Estimated by a model fitted to DFT

VB(010) (Cmcm)/SiS2(110) (Ibam) was studied in ML-estimated r²SCAN+rVV10 (remark: this method failed a lab check: work of separation), where its interfacial work of separation equals 1.91 J m-2.

LaTe(100) (Fm-3m)/CoGa3(001) (P42/mnm) was studied in ML-estimated r²SCAN+rVV10, where its interfacial work of separation equals 1.82 J m-2.

Within ML-estimated r²SCAN+rVV10, P3121 Se(10-10) on P-3m1 BaMg2Bi2(0001) is found to have an interfacial work of separation of 0.66 J m-2.

Within ML-estimated r²SCAN+rVV10, LiO(11-20) (P63/mmc)/LaAlO3(11-20) (R-3c) is found to have an interfacial work of separation of 2.15 J m-2.

Within ML-estimated r²SCAN+rVV10, MoP(0001) (P-6m2)/TiSi2(001) (Cmcm) is found to have an interfacial work of separation of 4.85 J m-2.

Within ML-estimated r²SCAN+rVV10, ZnS(10-10) (P63mc) [4H polytype]/GaSe(0001) (P-6m2) is found to have an interfacial work of separation of 0.27 J m-2.

Cu3NbS4(100) (P-43m)/K2MgH4(001) (I4/mmm) was studied in ML-estimated r²SCAN+rVV10, where its interfacial work of separation equals 0.82 J m-2.

Hf(10-11) (P63/mmc)/LaOS(110) (Cmce) was studied in ML-estimated r²SCAN+rVV10 (remark: this method failed a lab check: work of separation), where its interfacial work of separation equals 2.6 J m-2.